Crystal  Functional  Remark  Hole barrier from the first layer into the second [eV]
In₀.₁₂₅Ga₀.₈₇₅As₀.₁₂₅Sb₀.₈₇₅/InSb₀.₅As₀.₅ heterojunction, strained to InAs (001)  ML-HSE06 with spin–orbit coupling  this method failed a lab check  0.1
Ga₀.₃₇₅In₀.₆₂₅P/Ga₀.₇₅Al₀.₂₅As heterojunction, strained to In₀.₂₅Ga₀.₇₅As (001)  ML-HSE06 with spin–orbit coupling  this method failed a lab check  -0.3
Hg0.5Cd0.5S/Hg0.4375Zn0.5Mg0.0625Se on Hg0.5Cd0.5S(001)  ML-HSE06 with spin–orbit coupling  this method failed a lab check  -0.4
GaAs0.3125Sb0.6875/Si on In0.0625Ga0.9375As(001)  ML-HSE06 with spin–orbit coupling  this method failed a lab check  0.9
Ga₀.₈₇₅In₀.₁₂₅As/In₀.₁₈₇₅Ga₀.₈₁₂₅As₀.₃₁₂₅P₀.₃₇₅Sb₀.₃₁₂₅ heterojunction, strained to In₀.₀₆₂₅Al₀.₉₃₇₅As (001)  ML-HSE06 with spin–orbit coupling  this method failed a lab check  -0.3
Ge₀.₈₄₃₇₅Si₀.₁₅₆₂₅/Sn₀.₀₉₃₇₅Si₀.₉₀₆₂₅ heterojunction, strained to Si (001)  ML-HSE06 with spin–orbit coupling  this method failed a lab check  0.5
GaSb₀.₈₁₂₅As₀.₁₈₇₅/Hg₀.₃₇₅Cd₀.₆₂₅S₀.₆₂₅Se₀.₀₆₂₅Te₀.₃₁₂₅ heterojunction, strained to Al₀.₅Ga₀.₅Sb (001)  ML-HSE06 with spin–orbit coupling  this method failed a lab check  0.9
Zn0.3125Cd0.6875Se/Zn0.9375Mg0.0625S0.3125Se0.6875 on InP(001)  ML-HSE06 with spin–orbit coupling  this method failed a lab check  0.0
Ga₀.₉₃₇₅In₀.₀₆₂₅N/Ga₀.₈₇₅In₀.₁₂₅N heterojunction, strained to InN (101̄0)  ML-HSE06 with spin–orbit coupling  this method failed a lab check  0.0
Hg₀.₃₇₅Cd₀.₁₂₅Mg₀.₅S/Al₀.₁₂₅Ga₀.₈₇₅As₀.₂₅P₀.₇₅ heterojunction, strained to GaAs (001)  ML-HSE06 with spin–orbit coupling  this method failed a lab check  -1.2
AlP/Zn₀.₈₇₅Mg₀.₁₂₅O heterojunction, strained to GaN (101̄0)  ML-HSE06 with spin–orbit coupling  this method failed a lab check  0.3
GaSb₀.₅As₀.₅/In₀.₅₆₂₅Al₀.₄₃₇₅As₀.₆₈₇₅Sb₀.₃₁₂₅ heterojunction, strained to AlAs (001)  ML-HSE06 with spin–orbit coupling  this method failed a lab check  0.2
In₀.₉₃₇₅Ga₀.₀₆₂₅As₀.₉₃₇₅Sb₀.₀₆₂₅/AlP₀.₈₇₅As₀.₁₂₅ heterojunction, strained to GaAs (001)  ML-HSE06 with spin–orbit coupling  this method failed a lab check  1.2
MgS₀.₂₅Se₀.₆₈₇₅Te₀.₀₆₂₅/AlSb heterojunction, strained to GaAs₀.₈₇₅P₀.₁₂₅ (001)  ML-HSE06 with spin–orbit coupling  this method failed a lab check  -2.3
Ga₀.₃₁₂₅Al₀.₆₈₇₅Sb/Al₀.₃₇₅In₀.₆₂₅As heterojunction, strained to GaAs (001)  ML-HSE06 with spin–orbit coupling  this method failed a lab check  0.9
In₀.₆₈₇₅Al₀.₂₅Ga₀.₀₆₂₅As/Mg₀.₅₆₂₅Cd₀.₄₃₇₅Se heterojunction, strained to Al₀.₃₁₂₅Ga₀.₆₈₇₅Sb (001)  ML-HSE06 with spin–orbit coupling  this method failed a lab check  1.2